Surrogate-model predictions for real and hypothetical materials (not simulated directly).

Calculations on La18YAl6Ag13Sn (Pmmm) with ML-r²SCAN yield a colour parameter L* of 80.3.
Calculations on PdRh4Zn (Cmmm) with ML-r²SCAN yield a Debye temperature θD of 404 K.